Surrogate-model predictions

{"compound": "Hf2Si (101) (I4/mcm) grown on Ru4Si3 (001) (Pnma)", "method": "estimated r2SCAN+rVV10", "work of separation [J/m²]": 4.02}
{"compound": "W (100) (Im-3m) grown on AgAlS2 (110) (I-42d)", "method": "estimated r2SCAN+rVV10", "remark": "this method failed a lab check: work of separation", "work of separation [J/m²]": 2.73}
{"compound": "ZrS (001) (P4/nmm) grown on LaZn (110) (Pm-3m)", "method": "estimated r2SCAN+rVV10", "work of separation [J/m²]": 1.3}
{"compound": "KErS2 (10-14) (R-3m) grown on BeS (110) (F-43m)", "method": "estimated r2SCAN+rVV10", "work of separation [J/m²]": 0.38}
{"compound": "Ba2Nb5O9 (001) (P4/mmm) grown on LaZn5 (10-10) (P6/mmm)", "method": "estimated r2SCAN+rVV10", "work of separation [J/m²]": 1.92}
{"compound": "Pb (111) (Fm-3m) grown on Cu3Al (001) (Pmmn)", "method": "estimated r2SCAN+rVV10", "work of separation [J/m²]": 1.72}
{"compound": "Ni3Sn4 (100) (C2/m) grown on KO (110) (Cmce)", "method": "estimated r2SCAN+rVV10", "remark": "this method failed a lab check: work of separation", "work of separation [J/m²]": 1.1}
{"compound": "Ir3Si (110) (I4/mcm) grown on BaMoO4 (112) (I4_1/a)", "method": "estimated r2SCAN+rVV10", "remark": "this method failed a lab check: work of separation", "work of separation [J/m²]": 1.23}
{"compound": "GaP (110) (F-43m) grown on CdBr2 (0001) (P6_3mc)", "method": "estimated r2SCAN+rVV10", "work of separation [J/m²]": 0.16}
{"compound": "P-1 Mg2V2O7(001) on P-31m BaSb2O6(10-11)", "method": "estimated r2SCAN+rVV10", "work of separation [J/m²]": 0.92}
{"compound": "TaTe4 (100) (P4/mcc) grown on BaS3 (001) (P-42_1m)", "method": "estimated r2SCAN+rVV10", "remark": "this method failed a lab check: work of separation", "work of separation [J/m²]": 0.33}
{"compound": "LaAsTe (100) (Pnma) grown on CdSe (10-10) (P6_3mc)", "method": "estimated r2SCAN+rVV10", "work of separation [J/m²]": 0.79}
{"compound": "P21/c TlAsS2(001) on Pm-3m BaSnO3(100)", "method": "estimated r2SCAN+rVV10", "work of separation [J/m²]": 1.03}
{"compound": "I4/mcm W2B(001) on I-42d ZnGeP2(100)", "method": "estimated r2SCAN+rVV10", "remark": "this method failed a lab check: work of separation", "work of separation [J/m²]": 3.38}
{"compound": "PdTe2 (0001) (P-3m1) grown on CoAl (110) (Pm-3m)", "method": "estimated r2SCAN+rVV10", "work of separation [J/m²]": 1.76}
{"compound": "GaAs (110) (F-43m) grown on ErAuSn (110) (F-43m)", "method": "estimated r2SCAN+rVV10", "work of separation [J/m²]": 1.47}
{"compound": "MgAu (110) (Pm-3m) grown on TlInSe2 (110) (I4/mcm)", "method": "estimated r2SCAN+rVV10", "remark": "this method failed a lab check: work of separation", "work of separation [J/m²]": 0.96}
{"compound": "Ir (111) (Fm-3m) grown on Co2MnSi (211) (Fm-3m)", "method": "estimated r2SCAN+rVV10", "work of separation [J/m²]": 4.92}
{"compound": "Pm-3m FeCo(110) on F-43m InAs(110)", "method": "estimated r2SCAN+rVV10", "remark": "this method failed a lab check: work of separation", "work of separation [J/m²]": 2.1}
{"compound": "CuAu3 (110) (Pm-3m) grown on InGaO3 (0001) (P6_3/mmc)", "method": "estimated r2SCAN+rVV10", "remark": "this method failed a lab check: work of separation", "work of separation [J/m²]": 1.42}
{"compound": "Fm-3m Cu(111) on P4/nmm SnO(001)", "method": "estimated r2SCAN+rVV10", "remark": "this method failed a lab check: work of separation", "work of separation [J/m²]": 1.35}
{"compound": "Imma BaAg2(011) on P63/mmc WSe2(0001)", "method": "estimated r2SCAN+rVV10", "remark": "this method failed a lab check: work of separation", "work of separation [J/m²]": 0.73}
{"compound": "RbAlF4 (001) (P4/mbm) grown on BiGaO3 (100) (Pcca)", "method": "estimated r2SCAN+rVV10", "work of separation [J/m²]": 0.36}
{"compound": "P63/mmc RhTe(10-10) on Pm-3m MgAg(111)", "method": "estimated r2SCAN+rVV10", "work of separation [J/m²]": 1.6}
{"compound": "FeAs2 (001) (Pnnm) grown on TbVO4 (110) (I4_1/amd)", "method": "estimated r2SCAN+rVV10", "work of separation [J/m²]": 1.01}
{"compound": "Hf2Ge (112) (I4/mcm) grown on Cu3Al (100) (Pmmn)", "method": "estimated r2SCAN+rVV10", "work of separation [J/m²]": 3.12}
{"compound": "SrAg5 (0001) (P6/mmm) grown on Al (111) (Fm-3m)", "method": "estimated r2SCAN+rVV10", "work of separation [J/m²]": 2.13}
{"compound": "ZrW2 (110) (Fd-3m) grown on Ba2TiO4 (10-1) (P2_1/c)", "method": "estimated r2SCAN+rVV10", "remark": "this method failed a lab check: work of separation", "work of separation [J/m²]": 1.87}
{"compound": "Re (0001) on rhombohedral perovskite-structured LaAlO3 (11−20)", "method": "estimated r2SCAN+rVV10", "remark": "this method failed a lab check: a work of adhesion's change between two substrates", "work of separation [J/m²]": 1.48}
{"compound": "Ir2P (110) (Fm-3m) grown on Co2MnSi (110) (Fm-3m)", "method": "estimated r2SCAN+rVV10", "work of separation [J/m²]": 4.72}
{"compound": "CuPd (110) on Ta-terminated 211 MAX-structured Ta2AlC (0001)", "method": "estimated r2SCAN+rVV10", "remark": "this method has passed no lab check, and failed one on pairs that react", "work of separation [J/m²]": 4.82}
{"compound": "TaRu (110) (P4/mmm) grown on Sc2C (0001) (P-3m1)", "method": "estimated r2SCAN+rVV10", "work of separation [J/m²]": 3.53}